Predictions of a model fitted to DFT (not calculations)

We ran ML-r2SCAN+rVV10 with HSE06 band edges on Cu (111)/SnO₂ (110) (rutile type) and found that its electron barrier height is -0.15 eV. We ran ML-r2SCAN+rVV10 with HSE06 band edges on In (101)/NaF (001) (rock salt type) and found that its electron barrier height is 3.41 eV.